A fitted model's guesses for possibly hypothetical materials (not first-principles results):

Calculations on Ag1 Al1 As2 Se6 (Cm) with ML-r2SCAN+rVV10 shifted to the HSE06 gap yield a RI (long-wavelength limit) of 3.1.

With ML-DFT (r2SCAN), we obtain for In1 N1 Zr3 (Pmmm) an imaginary permittivity ε″ at 633 nm of 20.

Calculations on Ba1 Cu2 Sr6 (Immm) with ML-DFT (r2SCAN) yield a DOS at the Fermi level of 0.8 per eV per atom.

With ML-DFT (r2SCAN), we obtain for Co4 In4 La3 (I-43m) a figure of merit ρ0λ of 43 ×10⁻¹⁶ Ω m².

Calculations on Bi10 Rh9 Sr3 Te4 (I-42m) with ML-r2SCAN+rVV10 yield an Im ε_inter at ħω = 5 eV of 8.0.

Calculations on Al12 Na2 Ni2 O21 (Pban) with ML-r2SCAN+U yield a band gap pressure coefficient of 0 meV/GPa.

Calculations on Au4 In1 U1 (F-43m) with ML-DFT (r2SCAN) yield a Poisson's ratio (μ) of 0.38.

Calculations on Bi3 S9 Te1 V1 (P63) (T = 300 K) with ML-DFT (r2SCAN) yield an isochoric volumetric heat capacity of 1.5 MJ/(m³ K).

Calculations on an AlAs(110)/CaF2(111) stack with ML-r2SCAN+rVV10 with HSE06 band edges yield a conduction band offset Ec(AlAs) − Ec(CaF2) of -1.7 eV.

Calculations on F12 Rb2 Rh3 Tl1 (R-3m) with ML-DFT (r2SCAN) yield an estimated band gap including spin-orbit coupling of 1.2 eV.

Calculations on a t-ZrO2(100)/Bi2Se3(0001) stack with ML-r2SCAN+rVV10 with HSE06 band edges yield a conduction band offset Ec(ZrO2) − Ec(Bi2Se3) of 4.3 eV.

With ML-r2SCAN+rVV10, we obtain for Sc5 Te7 (C2/m) a density of states at the Fermi level with spin-orbit coupling of 0.27 per eV per atom.

Calculations on F2 Ge7 H6 O2 P1 (P-1) with ML-r2SCAN+rVV10 shifted to the HSE06 gap yield an optical constant n at 589 nm of 2.4.

Calculations on Cr1 Sc4 V3 Zn16 (P4/mbm) with ML-DFT (r2SCAN) yield an elastic constant C44 of 75 GPa.

Calculations on Cu3 Mg4 Mn1 Sc8 (I4mm) with ML-DFT (r2SCAN) yield a luminous transmittance T_lum for a 10 nm thin film of 33 %.

Calculations on BaMnTi2O6 (R3) (at 300 K) with ML-r2SCAN+U yield a thermal-conductivity-weighted median phonon lifetime of 8 ps.

With ML-DFT (r2SCAN), we obtain for Mg2 Ni1 Sb1 (P63/mmc) a ⟨ε2^inter⟩ (800–2500 nm) of 14.

With ML-r2SCAN+rVV10, we obtain for Au6 Bi1 Sb3 Sr2 (P-3m1) a net magnetization of 0.00 μ_B/atom.

With ML-r2SCAN with spin–orbit coupling, we obtain for Bi1 Cs2 La1 Se4 (P2/m) a coefficient α of the linear-in-k spin splitting in the conduction band of 0.000 eV Å.

With ML-DFT (r2SCAN), we obtain for Ni3 Os13 (Amm2) a maximum local moment m_max of 0.5 Bohr magnetons.

With ML-DFT (r2SCAN), we obtain for Cs1 F6 Ta1 (P2221) a bandgap (r2SCAN, SOC not included) of 6.9 eV.

With ML-DFT (r2SCAN), we obtain for CeTi2GeO8 (P1) a largest squared electromechanical coupling factor for thickness-shear vibration of 10 %.

Calculations on F10 Ni3 Tl4 (I4/mmm) with ML-r2SCAN shifted to the HSE06 gap yield an optical constant n at 589 nm of 1.9.

With ML-DFT (r2SCAN), we obtain for Sn1 Zn2 (Fd-3m) a lowest plasmon energy ħω_pl of 13 eV.

Calculations on melilite-type Ba2ZnGe2O7(110) (from the bulk band edges) with ML-hybrid DFT (HSE06) yield an electron affinity χ of 1.9 eV.

With ML-r2SCAN+rVV10, we obtain for TaRu(101) with a Nb3Se4(10-10) overlayer a contact potential of -1.0 eV.

With ML-r2SCAN shifted to the HSE06 gap, we obtain for Ag1 Cr2 F6 Zr1 (P1) a theoretical maximum power conversion efficiency of a 0.5 μm thick solar cell from direct absorption of 9 %.

With ML-r2SCAN+U, we obtain for Co1 O2 Rb3 (Pnma) (T = 300 K) an isochoric volumetric heat capacity of 1.5 MJ/(m³ K).

With ML-DFT (r2SCAN), we obtain for Al9 Co2 Sr1 (P6/mmm) an Im ε_inter at ħω = 5 eV of 7.0.

Calculations on Ca7 Ga1 S19 Si7 (P-42m) with ML-DFT (r2SCAN) yield an average speed of sound of 3.4 km/s.

Calculations on C1 Nb1 Ti3 (C2/m) with ML-DFT (r2SCAN) yield an elastic constant C11 of 245 GPa.

Calculations on Cu2 Ge3 Mg2 (C2/m) with ML-DFT (r2SCAN) yield an elastic constant C44 of 29 GPa.